ML estimates for known or invented materials (not simulated directly).

## AgAuV2O6 (C2/c, #15), vanadium vacancy migration, ion charge: 2, path: the easiest
ML-r2SCAN on a learned potential's paths results
migration energy: 1.54 eV

## Sb2Te3 (Pnma, #62), Te vacancy migration, ion charge: -2, path: the easiest
ML-r2SCAN+rVV10 on a learned potential's paths results
migration energy: 0.58 eV